Properties predicted by machine learning for real and hypothetical materials:

When amorphous Si₀.₆₁Sc₀.₂₆Mg₀.₀₈La₀.₀₅O₁.₇₆₅ is calculated with ML-r2SCAN meta-GGA (remark: a learned potential made the glass), the estimated gap with tail states is 4.3 eV.